Output of a DFT surrogate for materials that may not exist:

ML-r²SCAN run on CuErIn in P-62m finished: bulk modulus = 88 GPa
ML-r²SCAN run on AgNiP in F-43m finished: shear modulus = 27.0 GPa
ML-r²SCAN run on In3SnSr2Zn4 in P-4m2, (112) facet finished: surface energy = 0.68 J/m²
ML-HSE06 run on ErO9Ru3 in P-3m1 (remark: 4f levels left out) finished: estimated band gap = 1.78 eV